ML-HSE06 gives Ca<sub>2</sub>Fe<sub>5</sub>Si<sub>2</sub>O<sub>14</sub> (Pna2<sub>1</sub>) an estimated bandgap of 2.1 eV. ML-r2SCAN with HSE06's shift predicts that Ge<sub>32</sub>Te<sub>25</sub>Se<sub>43</sub> glass (at.%) (remark: a learned potential made the glass; this method failed a lab check) has an estimated Tauc gap energy E<sub>T</sub> of 1.0 eV. ML-r2SCAN predicts that RaSi<sub>2</sub>S<sub>5</sub> (Fd-3m) (remark: without LO-TO splitting) has a maximum zone-center phonon frequency (no LO-TO splitting) of 620 cm⁻¹. an ML model of a learned potential gives Si<sub>0.75</sub>Sc<sub>0.14</sub>Y<sub>0.11</sub>O<sub>1.02</sub>N<sub>0.57</sub> glass a mass per unit volume of 3.1 g/cm3. ML-r2SCAN+D3 predicts that Ga<sub>6</sub>Ge<sub>5</sub>Sb<sub>4</sub>Te<sub>85</sub> glass (at.%) (remark: a learned potential made the glass) has an estimated E<sub>g</sub> (without band tails) of 0.9 eV. ML-r2SCAN+rVV10 gives a neutral silver monovacancy (VAg) in AgIn<sub>3</sub>Sb<sub>2</sub>S<sub>2</sub> (P-4m2) (Ag-rich) a defect formation energy of 0.5 eV. ML-r2SCAN gives a NiGa contact on ZnTe(001) an interfacial energy γ of 1.0 J m-2. ML-r2SCAN+rVV10 with HSE06 band edges gives Fm-3m Au(110) on Pnma Sb2Se3(101) (remark: this method failed a lab check) an E<sub>c</sub> − E<sub>F</sub> at the interface of 0.4 eV. ML-r2SCAN gives Li5CaHfCo6N4 (R3m, rhombohedral) an intrinsic resistivity at 300 K of 27 μΩ-cm. ML-r2SCAN predicts that FrCr<sub>5</sub>S<sub>8</sub> (Ima2) (at 300 K) has a lattice contribution to thermal conductivity in the isotopically pure limit of 6 W/m·K. ML-r2SCAN predicts that the (11-20) face of ScIr<sub>2</sub>Ga<sub>4</sub> (R-3m) has an E<sub>vac</sub> − E<sub>F</sub> of 4.4 eV. ML-HSE06 + spin-orbit coupling predicts that Ge/Si0.375Ge0.625 on Si0.5Ge0.5(110) (remark: this method failed a lab check) has a VBO (Ge − Si<sub>0.375</sub>Ge<sub>0.625</sub>) of 0.4 eV.